Estimated by a model fitted to DFT

Q: What does estimated HSE06 give for the Re_Hf-C_i complex in monoclinic HfO2 (remark: shallow levels aren't counted)?
A: The distance of the 0/-1 level below the conduction band is 2.29 eV.

Q: What does surrogate HSE06 give for a complex of the Sb-on-Ga substitution and La occupying one Zn site at nearest-neighbour separation in crystalline InGaZnO4, with Ga and Zn ordered in rows (remark: shallow levels aren't counted)?
A: The charge transition level (+2/+1) below the conduction band minimum is 0 eV.